Machine-learning estimates, not calculations

Q: What does ML-predicted HSE06 give for a substitutional vanadium impurity at the silicon site adjacent to a substitutional zinc impurity at the silicon site in 4H-carborundum in P6₃mc, #186 (remark: shallow levels aren't counted)?
A: The (−2/−1) thermodynamic transition level below the conduction band edge is 1.08 eV.

Q: What does surrogate HSE06 give for a substitutional yttrium impurity at the hafnium site adjacent to iron in an interstitial position in monoclinic hafnium(IV) oxide (remark: shallow levels aren't counted)?
A: The (−2/−1) thermodynamic transition level below the conduction band edge is 0.1 eV.